ML estimates for possibly hypothetical materials (not calculations):

According to ML-r2SCAN, a neutral vacant Se site in MgHfSe3 (space group R-3, No. 148) (μ_Se at the Se-rich limit) has a formation enthalpy of 4.16 eV.
According to ML-r2SCAN, a neutral Sc vacancy in Sc5Co6Al (space group Cmmm) (Sc-rich) has a formation enthalpy of 2.95 eV.
According to ML-r²SCAN+rVV10, a neutral vacant S site in Ir3S2 (space group R-3m, No. 166) (μ_S at the S-rich limit) has a formation enthalpy of 2.79 eV.
According to ML-r2SCAN, a neutral Be vacancy in Zr2BeC (space group R-3m) (Be-rich) has a formation enthalpy of 0.95 eV.
According to ML-r2SCAN, a neutral vacant N site in RbB4CN3 (space group Pccn, No. 56) (μ_N at the N-rich limit) has a formation enthalpy of 7.20 eV.
According to ML-r2SCAN, a neutral Au vacancy in Pd5AuSe8 (space group P-6) (Au-rich) has a formation enthalpy of 0.63 eV.
At the ML-r2SCAN level, a neutral vacant Ge site in TiCuGe (space group P-62m, No. 189) (μ_Ge at the Ge-rich limit) shows a formation enthalpy of 2.15 eV.
According to ML-r2SCAN, a neutral vacant N site in HoFeN2 (space group Amm2, No. 38) (μ_N at the N-rich limit) has a formation enthalpy of 1.26 eV.
At the ML-r2SCAN level, a neutral vacant Fe site in Fe5Gd2Ge (space group I4/mcm, No. 140) (μ_Fe at the Fe-rich limit) shows a formation enthalpy of 0.98 eV.
According to ML-r²SCAN+rVV10, a neutral vacant Se site in SbScSe3 (space group Pnma, No. 62) (μ_Se at the Se-rich limit) has a formation enthalpy of 2.05 eV.
According to ML-r2SCAN, a neutral vacant Se site in AgTaSe3 (space group Cmcm, No. 63) (μ_Se at the Se-rich limit) has a formation enthalpy of 1.28 eV.
According to ML-r²SCAN+rVV10, a neutral vacant N site in orthorhombic antiperovskite Ca3AsN (μ_N at the N-rich limit) has a formation enthalpy of 3.78 eV.